crystal  theory  remark  reversible work per unit area to separate the interface into two free surfaces [J/m^2]
polar orthorhombic hafnia-type ZrO₂ (210)–W (110) interface  ML-r²SCAN+rVV10  this method failed a lab check  1.71
corundum-type Ga₂O₃ (112̄0)–Ni (001) interface  ML-r²SCAN+rVV10  this method failed a lab check  2.01
NiSi (111)–Ag (001) interface  ML-r²SCAN+rVV10  this method failed a lab check  2.21
Ta₂Si (112)–Ag (001) interface  ML-r²SCAN+rVV10  this method failed a lab check  2.60
Ag(001) on HfSi(111) (FeB structure)  ML-r²SCAN+rVV10  this method failed a lab check  2.18
V-terminated V₂AlC (0001)–Re (0001) interface  ML-r²SCAN+rVV10  this method failed a lab check  5.85
NaTaO₃ (010)–Ru (0001) interface  ML-r²SCAN+rVV10  this method failed a lab check  0.74
Cu(111) on CdF2(110) (fluorite structure)  ML-r²SCAN+rVV10  this method failed a lab check  1.04
RuAl(110) on Pt2Si(112) (ThH2 structure)  ML-r²SCAN+rVV10  this method failed a lab check  3.75
Os(0001) on TaSi2(0001) (C40 structure)  ML-r²SCAN+rVV10  this method failed a lab check  5.53
CaO (001)–CoAl (110) interface  ML-r²SCAN+rVV10  this method failed a lab check  0.88
Li₃PO₄ (110)–K (110) interface  ML-r²SCAN+rVV10  this method failed a lab check  0.20